Estimates, from a fitted model

ML-estimated a-axis lattice constant [Å]:
RbBr2F [P4/mmm]: 5.148
K2Ru2Ni [P-3m1]: 4.986
FeS3 [Pm-3m]: 5.885
SmEuSO6 [P-3]: 6.072
YbCd2 [P-3m1]: 5.354
Y4NiH [F-43m]: 12.47
YCu2Zn3 [P6/mmm]: 5.704
Co2.57Ni0.43Sn2S2 [R-3m]: 5.881
Ba3GaNO3 [P63/mmc]: 7.07
MgMn2Nb2 [I4/mmm]: 4.300
SmGd2IO4 [P4/mmm]: 4.144
KCdP [P63/mmc]: 4.396
Mg0.92Zr0.08 [P63/mmc]: 9.46
CaF6LiZn [P-31c]: 4.956
NdGe2Cu9 [P63/mmc]: 7.73
DyRh2B2Si [I4/mmm]: 5.151